# Output of a DFT surrogate for real and hypothetical materials (not calculations)

We ran ML-r2SCAN+rVV10 on monolayer ZrNCl on TaN(110) and found that its unrelaxed work of adhesion is 1.57 J m-2. We ran ML-r2SCAN+rVV10 on monolayer SnSe2 on Zn(0001) and found that its unrelaxed work of adhesion is 0.65 J m-2. We ran ML-r2SCAN+rVV10 on PdBi$_2$/1L WSSe (Se side down) and found that its unrelaxed work of adhesion is 0.33 J m-2. We ran ML-r2SCAN+rVV10 on NbS$_2$/1L GaSe and found that its unrelaxed work of adhesion is 0.27 J m-2. When Ag(111)/1L InSe is calculated with ML-r2SCAN+rVV10, the unrelaxed work of adhesion is 0.59 J m-2. When Cu(100)/1L MoS$_2$ is calculated with ML-r2SCAN+rVV10, the unrelaxed work of adhesion is 1.12 J m-2. When Cr(100)/1L PtS$_2$ is calculated with ML-r2SCAN+rVV10, the unrelaxed work of adhesion is 5.23 J m-2. We ran ML-r2SCAN+rVV10 on monolayer SnS2 on TiN(110) and found that its unrelaxed work of adhesion is 4.40 J m-2. We ran ML-r2SCAN+rVV10 on Bi(01$\bar{1}$2)/1L BiOBr and found that its unrelaxed work of adhesion is 0.25 J m-2. When Re(10$\bar{1}$0)/1L GeS is calculated with ML-r2SCAN+rVV10, the unrelaxed work of adhesion is 3.63 J m-2. We ran ML-r2SCAN+rVV10 on In(001)/1L PtSe$_2$ and found that its unrelaxed work of adhesion is 0.51 J m-2. When PdBi$_2$/1L antimonene is calculated with ML-r2SCAN+rVV10, the unrelaxed work of adhesion is 0.35 J m-2. When V(110)/1L MoSSe (S side down) is calculated with ML-r2SCAN+rVV10, the unrelaxed work of adhesion is 2.48 J m-2. When Zn(10$\bar{1}$0)/1L ZrS$_3$ is calculated with ML-r2SCAN+rVV10, the unrelaxed work of adhesion is 0.38 J m-2. When TiN(100)/1L PtSe$_2$ is calculated with ML-r2SCAN+rVV10, the unrelaxed work of adhesion is 1.02 J m-2. We ran ML-r2SCAN+rVV10 on Tl(10$\bar{1}$0)/1L MoSi$_2$N$_4$ and found that its unrelaxed work of adhesion is 0.30 J m-2. When Ca$_2$N/1L α-In$_2$Se$_3$ (tetrahedral In down) is calculated with ML-r2SCAN+rVV10, the unrelaxed work of adhesion is 3.06 J m-2. When Co(0001)/1L SnO is calculated with ML-r2SCAN+rVV10, the unrelaxed work of adhesion is 1.58 J m-2. We ran ML-r2SCAN+rVV10 on Bi(01$\bar{1}$2)/1L Bi$_2$Te$_3$ and found that its unrelaxed work of adhesion is 0.35 J m-2. We ran ML-r2SCAN+rVV10 on monolayer GaTe on CuZn(110) and found that its unrelaxed work of adhesion is 0.44 J m-2. We ran ML-r2SCAN+rVV10 on Au(110)/1L arsenene and found that its unrelaxed work of adhesion is 1.00 J m-2. We ran ML-r2SCAN+rVV10 on Ni(100)/1L GeSe and found that its unrelaxed work of adhesion is 3.47 J m-2. When PtTe/1L SnO is calculated with ML-r2SCAN+rVV10, the unrelaxed work of adhesion is 0.28 J m-2. When monolayer PtS2 on HfN(100) is calculated with ML-r2SCAN+rVV10, the unrelaxed work of adhesion is 2.63 J m-2. We ran ML-r2SCAN+rVV10 on Sn(100)/1L ZrNCl and found that its unrelaxed work of adhesion is 0.29 J m-2. We ran ML-r2SCAN+rVV10 on Pd(100)/1L PtTe$_2$ and found that its unrelaxed work of adhesion is 2.06 J m-2. We ran ML-r2SCAN+rVV10 on Y(0001)/1L h-BN and found that its unrelaxed work of adhesion is 1.12 J m-2. We ran ML-r2SCAN+rVV10 on VS$_2$/1L MoSe$_2$ and found that its unrelaxed work of adhesion is 0.35 J m-2. When Zn(0001)/1L InSe is calculated with ML-r2SCAN+rVV10, the unrelaxed work of adhesion is 0.35 J m-2. When Cd(10$\bar{1}$0)/1L α-In$_2$Se$_3$ (tetrahedral In down) is calculated with ML-r2SCAN+rVV10, the unrelaxed work of adhesion is 0.32 J m-2. When Ni(111)/1L α-In$_2$Se$_3$ (octahedral In down) is calculated with ML-r2SCAN+rVV10, the unrelaxed work of adhesion is 1.91 J m-2. When NiSi$_2$(111)/1L ZrNCl is calculated with ML-r2SCAN+rVV10, the unrelaxed work of adhesion is 0.27 J m-2.